A fitted model's guesses for materials that may not exist.

Crystal, Space group, Case, Method, Remark, Result
phosphoryl trifluoride, P2₁2₁2₁, -, ML-r2SCAN meta-GGA, -, electronic contribution to the dielectric constant 1.96
In₂AlSb₃, P4₂/mnm, tin on the aluminum site, ML-r2SCAN+rVV10 with HSE06 band edges, further charges may be stable, ε(+/0) − E_v 0.86 eV
BaNb₂As₂, I4/mmm, (001) facet, ML-r2SCAN meta-GGA, -, specific surface energy 0.67 J/m²
Ba(110) on a LiGaO₂(010) substrate, -, -, ML-r2SCAN+rVV10, this method failed a lab check, separation work 1.56 J/m²
Fe₂HfGe, Fm3̄m, -, ML-HSE06 hybrid DFT, -, predicted band gap 1.44 eV
IrP₃(100) on an AlInN₂(100) [wurtzite (11-20)] substrate, -, -, ML-r2SCAN+rVV10 with HSE06 band edges, -, VBM of the film relative to the substrate 2.40 eV
CrHfAlO₆, P4₂nm, -, ML-HSE06 hybrid DFT, -, electronic contribution to the dielectric constant 6.61
Mg₂Cd₃Te₅, C2, -, ML-r2SCAN meta-GGA, -, r2SCAN electronic dielectric constant 6.28
CuNi2O3, C2/m, (10-1) surface, ML-r2SCAN+U, -, valence band maximum below the vacuum level 5.01 eV
Zr7GeO16, Immm, -, ML-HSE06 hybrid DFT, -, predicted band gap 4.82 eV
NaGa13Te20, C2/m, -, ML-r2SCAN+rVV10, -, formation energy from the elements -0.39 eV/atom
Fe₁₄Cu₁₅Ir₂Pt₉, P4/mmm, "neutral copper vacancy, at the Cu-rich extreme", ML-r2SCAN meta-GGA, -, formation energy E_f 1.07 eV